Rough figures, taken from calculations and perturbed at random.

At the approximate HSE06 hybrid DFT level, the top of the highest hop in which the guest moves for migration of the F_{O}–Va_{O} pair in bixbyite indium oxide (Ia-3, q = +1) (remark: r2SCAN's barrier changed by -0.48 eV from the smaller supercell to the larger, so it may not be converged in the cell's size; The final single points moved r2SCAN's barrier by +0.17 eV, so it depends on the k-points, or on which electronic state a run finds; At the lowest form or the saddle a carrier is only weakly bound, and spreads over much of the supercell) is about 1.0 eV.
The value we adopt for the approximate r2SCAN meta-GGA top of the highest hop in which the guest moves of migration of the Ge_{La}–Va_{La} pair in hexagonal lanthanum oxide (P-3m1, q = -2) (remark: The lowest form's or the saddle's largest moves, in the smaller cell and then in HSE06, add up to over 0.8 Å, so HSE06's value is less sure) is about 1.8 eV.
This section concerns migration of the Ti_{Zr}–Va_{Zr} pair in monoclinic zirconia (P2_1/c, q = -4), whose top of the highest hop in which the guest moves in approximate HSE06 hybrid DFT is about 2.1 eV.
For migration of the Ti_{Pt}–Va_{Pt} pair in fcc platinum (Fm-3m) (remark: The lowest form has the vacancy as far from the guest as the definition allows, so they may repel, and be kept together only by the definition), approximate r2SCAN meta-GGA gives the top of the highest hop in which the guest moves as 1.85 eV.
When migration of the Se_{Si}–Va_{Si} pair in diamond-cubic silicon (Fd-3m, q = +1, unpaired electrons: 1) (remark: The lowest form's or the saddle's largest moves, in the smaller cell and then in HSE06, add up to over 0.8 Å, so HSE06's value is less sure) is treated with approximate HSE06 hybrid DFT, the top of the highest hop in which the guest moves is about 2.22 eV.
For migration of the Ru_{Ta}–Va_{Ta} pair in WC-type tantalum nitride (P-6m2) (remark: 2 of the search's elastic bands or relaxations gave no result, which could hide a lower path), the top of the highest hop in which the guest moves expected from approximate r2SCAN meta-GGA is about 3.1 eV.
The approximate HSE06 hybrid DFT number for the top of the highest hop in which the guest moves of Cl migration by the vacancy mechanism in ZnSe (F-43m, zinc-blende, on Se's site, paired with a vacancy of Se, charge +3) (remark: The guest and the vacancy have formal charges of one sign, so they may repel, and be kept together only by the definition) is 0.1 eV.
What does approximate HSE06 hybrid DFT give for the top of the highest hop in which the guest moves of migration of the Ge_{Ti}–Va_{Ti} pair in anatase titanium dioxide (I4_1/amd, q = -4) (remark: The r2SCAN search in 96 sites also met a path whose top is at only about 2.0 eV)? about 2.35 eV.
Approximate HSE06 hybrid DFT top of the highest hop in which the guest moves for N migration by the vacancy mechanism in Al2O3 (R-3c, corundum, on O's site, paired with a vacancy of O, charge +1): about 1.87 eV.
Note on migration of the Re_{Ti}–Va_{Ti} pair in rock-salt titanium nitride (Fm-3m): top of the highest hop in which the guest moves with approximate r2SCAN meta-GGA is about 4.41 eV.
What does approximate r2SCAN meta-GGA give for the top of the highest hop in which the guest moves of migration of the Sn_{Al}–Va_{Al} pair in wurtzite aluminum nitride (P6_3mc, q = -2)? about 1.99 eV.
Turning to migration of the Se_{Te}–Va_{Te} pair in zinc-blende ZnTe (F-43m, q = +2), the approximate r2SCAN meta-GGA top of the highest hop in which the guest moves amounts to 1.57 eV.
System: migration of the Ge_{Y}–Va_{Y} pair in bixbyite yttrium oxide (Ia-3, q = -2); functional: approximate HSE06 hybrid DFT; top of the highest hop in which the guest moves: about 1.70 eV.
We report the approximate HSE06 hybrid DFT top of the highest hop in which the guest moves for migration of the Si_{Ge}–Va_{Ge} pair in rutile germanium dioxide (P4_2/mnm, q = -4) as about 2.21 eV.
